These calculated values have been blurred a little, so none is exact

| crystal | symmetry | case | functional | remark | result |
|---|---|---|---|---|---|
| wurtzite aluminum nitride | - | complex formed by a substitutional zinc impurity at the aluminum site and a substitutional calcium impurity at the aluminum site | approximate HSE06 hybrid DFT | - | binding energy Eb (isolated defects minus complex) for Ca_Al× + Zn_Al× ⇌ (Ca_Al–Zn_Al)× 0.12 eV |
| bixbyite In2O3 | Ia-3 | F on O's site next to Ge on In's site | approximate HSE06 hybrid DFT | - | binding energy Eb (isolated defects minus complex) for F_O• + Ge_In• ⇌ (F_O–Ge_In)•• -0.29 eV |
| cubic magnesium oxide (MgO) | Fm-3m, cubic | complex formed by a substitutional gallium impurity at the magnesium site and a substitutional fluorine impurity at the oxygen site | approximate HSE06 hybrid DFT | - | binding energy Eb (isolated defects minus complex) for F_O• + Ga_Mg′ ⇌ (F_O–Ga_Mg)× 1.5 eV |
| monoclinic ordered Hf0.5Zr0.5O2 | Pc, monoclinic | complex formed by a substitutional nitrogen impurity at the oxygen site and a substitutional magnesium impurity at the hafnium site, ordered arrangement of the alloy atoms | approximate HSE06 hybrid DFT | the host may rearrange around Mg_Hf–N_O(0); the host may rearrange around Mg_Hf(0) | binding energy Eb (isolated defects minus complex) for neutral defects 2.67 eV |
| hafnon (hafnium silicate) | - | complex formed by a substitutional fluorine impurity at the oxygen site and a substitutional fluorine impurity at the oxygen site | approximate HSE06 hybrid DFT | F_O–F_O(0) has rearranged away from the named sites; the host may rearrange around F_O–F_O(0) | binding energy Eb (isolated defects minus complex) for neutral defects 2.84 eV |
| 4H-SiC | P63mc | Ga on Si's site next to Mg on Si's site | approximate HSE06 hybrid DFT | - | binding energy Eb (isolated defects minus complex) for neutral defects 0.6 eV |
| beta-silicon nitride | - | complex formed by a substitutional phosphorus impurity at the silicon site and a substitutional boron impurity at the silicon site | approximate HSE06 hybrid DFT | - | binding energy Eb (isolated defects minus complex) for B_Si× + P_Si• ⇌ (B_Si–P_Si)• 0.81 eV |
| α-gallium nitride | - | complex formed by a substitutional boron impurity at the gallium site and a substitutional boron impurity at the gallium site | approximate HSE06 hybrid DFT | - | binding energy Eb (isolated defects minus complex) for B_Ga× + B_Ga• ⇌ (B_Ga–B_Ga)• 0.53 eV |